Surrogate-model predictions

When Ta on Ca's site next to interstitial Ni in fluorite CaF2 is calculated with ML-predicted HSE06, the binding energy for Ta_Ca(0) + Ni_i(0) → Ta_Ca–Ni_i(0) is 0.99 eV.
We ran ML-predicted HSE06 on substitutional K on the In sublattice next to a Na_i interstitial in bixbyite In2O3 and found that its defect-pair binding energy for K_In(-1) + Na_i(+1) → K_In–Na_i(0) is 0.7 eV.
We ran ML-HSE06 on As on Al's site next to interstitial Cl in theta-Al2O3 (C2/m) and found that its neutral-state association energy is 0.92 eV.
When the nearest-neighbour pair of Y substituting for Si and the As-on-N substitution in beta-Si3N4 is calculated with ML-predicted HSE06, the binding energy of the complex formed via As_N(+1) + Y_Si(0) → As_N–Y_Si(+1) is 1.99 eV.